Neural-network predictions for possibly hypothetical materials (not simulated directly):

crystal; space group; method; incompressibility [GPa]
Tl3NbSe4; Pnma; ML-r²SCAN; 16.4
YPaGe2O8; I-4m2; ML-r²SCAN; 177
Ba6Sc8SnIr3N6; R-3m; ML-r²SCAN; 69
Hf3PAu4F6; R3m; ML-r²SCAN; 102
CuZn6Al3; P-3m1; ML-r²SCAN; 95
CuMnNbS4; Imma; ML-r²SCAN; 86
RhTi3Se6; R-3; ML-r²SCAN; 72
Sc2Cd3Cu8Ge3; Pmmm; ML-r²SCAN; 110